formula & symmetry & case & method & remark & defect formation energy at mid-gap [eV] \\
\hline
KSeLi & R3m & N on Se's site, in the growth that favours it most & ML-r2SCAN+rVV10 with HSE06 band edges & further charges may be stable & 2.36 \\
IrPTe & Pbca & Sb(P), in the growth that favours it most & ML-r2SCAN with HSE06 band edges & further charges may be stable & 0.28 \\